Surrogate-model predictions

When R-3m CdCl2(0001) deposited on I4/mmm Bi2O2Se(101) is calculated with estimated r²SCAN+rVV10, the work of separation is 0.3 J/m².

When F-43m AlSb(110) deposited on F-43m GaN(110) is calculated with estimated r²SCAN+rVV10, the work of separation is 1.6 J/m².

When P63/mmc Ti2AlC(0001) deposited on Pm-3m Ba3SnO(110) is calculated with estimated r²SCAN+rVV10, the work of separation is 1.5 J/m².

When Pb(001) on HfGeO4(112) (scheelite structure) is calculated with estimated r²SCAN+rVV10 (remark: this method failed a lab check: a work of adhesion's change between two substrates), the work of separation is 0.9 J/m².

When the Mo2C(110)/Ir(001) interface is calculated with estimated r²SCAN+rVV10 (remark: this method has passed no lab check, and failed one on pairs that react), the work of separation is 5.4 J/m².

When Fm-3m GeTe(110) deposited on I4/mmm Tb2O2Te(103) is calculated with estimated r²SCAN+rVV10, the work of separation is 0.6 J/m².

When Fddd TiGe2(111) deposited on P-4m2 InGaAs2(100) [zincblende (110)] is calculated with estimated r²SCAN+rVV10 (remark: this method failed a lab check: work of separation), the work of separation is 1 J/m².

When Pm-3m SrMg(100) deposited on Pnma SrRuO3(010) is calculated with estimated r²SCAN+rVV10, the work of separation is 3.6 J/m².

We ran estimated r²SCAN+rVV10 on P63/mmc CuS(0001) deposited on Cmmm Nb5B6(010) and found that its work of separation is 3.8 J/m².

We ran estimated r²SCAN+rVV10 on I4/mmm MoSi2(110) deposited on Pbcn Mo2C(010) and found that its work of separation is 4.4 J/m².

We ran estimated r²SCAN+rVV10 on P63/mmc Be(0001) deposited on Pm-3m HfIr3(111) and found that its work of separation is 4.7 J/m².

We ran estimated r²SCAN+rVV10 on I4/mcm CuAl2(110) deposited on P-3m1 SnS2(0001) (remark: this method failed a lab check: work of separation) and found that its work of separation is 2 J/m².

When Pnma Cs2S(001) deposited on Pnma SrCaSi(100) is calculated with estimated r²SCAN+rVV10, the work of separation is 0.6 J/m².

When Pmn21 Cu2HgSiSe4(110) deposited on Pmc21 AlGaN2(010) [wurtzite (10-10)] is calculated with estimated r²SCAN+rVV10, the work of separation is 0.8 J/m².

When P63/mmc Ti2AlC(0001) deposited on Fm-3m CaSe(100) is calculated with estimated r²SCAN+rVV10 (remark: this method failed a lab check: work of separation), the work of separation is 1.4 J/m².

When P41212 TeO2(101) deposited on P63/m LaBr3(11-20) is calculated with estimated r²SCAN+rVV10, the work of separation is 0.2 J/m².

We ran estimated r²SCAN+rVV10 on Fm-3m NdS(100) deposited on Immm Nb3B4(001) and found that its work of separation is 2.1 J/m².

When R-3m KErS2(0001) deposited on R-3m Bi2Te3(0001) is calculated with estimated r²SCAN+rVV10, the work of separation is 0.3 J/m².

We ran estimated r²SCAN+rVV10 on I-42m Cu2CdSnS4(103) deposited on Fm-3m AgCl(110) and found that its work of separation is 0.8 J/m².

When P63/mmc Ti(10-11) deposited on Pnma Ir3Si4(100) is calculated with estimated r²SCAN+rVV10, the work of separation is 4.5 J/m².

When Pm-3m RuAl(111) deposited on F-43m InP(111)A is calculated with estimated r²SCAN+rVV10 (remark: this method failed a lab check: work of separation), the work of separation is 3.7 J/m².

We ran estimated r²SCAN+rVV10 on I4/m Ti5Se4(110) deposited on P63mc CdSe(10-10) (remark: this method failed a lab check: work of separation) and found that its work of separation is 0.6 J/m².

We ran estimated r²SCAN+rVV10 on P312 SrGeTeO6(11-22) deposited on R-3m RbLaS2(0001) and found that its work of separation is 0.3 J/m².

We ran estimated r²SCAN+rVV10 on Im-3m K(110) deposited on C2/m CuAl(11-2) and found that its work of separation is 1 J/m².